amorphous Li41In5Te54; ML-r²SCAN+rVV10 (remark: a learned potential made the glass); density 4.70 g/cm³
amorphous (Al2O3)0.55(GeO2)0.45; ML-r²SCAN+rVV10 (remark: a learned potential made the glass); density 3.71 g/cm³
amorphous Si53Al47 oxynitride with 13% N; ML-r²SCAN+rVV10 (remark: a learned potential made the glass); density 2.72 g/cm³
amorphous Zr68Si12B20; ML-r2SCAN meta-GGA (remark: a learned potential made the glass); density 6.01 g/cm³